La2Cr2S9 in P-1, (010) surface / ML-r2SCAN / estimated band gap energy at the crystal face 0.83 eV